A fitted model's guesses for known or invented materials (not first-principles results)

Crystal & Symmetry & Case & Method & Formation energy [eV] \\
\hline
SrHfNi10 & Pmmm & neutral Sr vacancy, Sr-rich & ML-DFT (r2SCAN) & 3.26 \\
Pb$_{18}$Ti$_5$WO$_{36}$ & C2/m, No. 12 & neutral V$_{\mathrm{W}}$ defect, W-rich & ML-r²SCAN+rVV10 & 6.08 \\